* ReTiW in I4mm, neutral point defect Vac(W), W-rich: ML-r²SCAN formation energy 3.72 eV
* amorphous Ge13Si18Sb5Se64: ML-r²SCAN+rVV10 (remark: a learned potential made the glass) formation energy relative to the pure elements -0.30 eV/atom
* Cu4P8Si in I41/a, point defect N(P): ML-r²SCAN with HSE06 band edges (remark: further charges may be stable) acceptor level (1−/0) above E_v 1.41 eV
* Al3Co3Cr2Ru3Ta in P1: ML-HSE06 estimated bandgap energy 0.00 eV
* amorphous Hf48Zr39La9Al4 oxide: ML-r²SCAN+rVV10 (remark: a learned potential made the glass) Young's modulus 136 GPa
* LaSi on ZnTe(001): ML-r²SCAN areal energy density of the interface -0.76 J/m²
* AlP0.75Sb0.25/Si0.15625Ge0.8125Sn0.03125 on Ge(110): ML-HSE06 with spin–orbit coupling (remark: this method failed a lab check) VBO (first layer relative to the second layer) -0.96 eV
* NaTe3ZnZr in C2/m, (20-1) surface: an ML model of the study of adsorption in HSE06 (starting from r²SCAN's structures) OH adsorption energy (HSE06) -0.75 eV
* ordered BeGe0.5Si0.5N2 in I-4: ML-r²SCAN valence-band hole effective mass 1.07 m₀
* SrCu4Ge in Cmmm, (110) surface: an ML model of the study of adsorption in HSE06 (starting from r²SCAN's structures) Cl adsorption energy (HSE06) -2.44 eV
* Al2B2GaMo2S4Zn4 in Cmmm: ML-r²SCAN shear modulus G 50 GPa
* Ca15Eu17S32 in C2: ML-r²SCAN+rVV10 ΔE_f -2.38 eV/atom